Surrogate-model predictions

o-HfO₂ (Pca2₁), Ta_Hf-P_O complex
functional: surrogate hybrid DFT (HSE06)
remark: shallow levels aren't counted
(4+/6+) transition level below the conduction band: 4.25 eV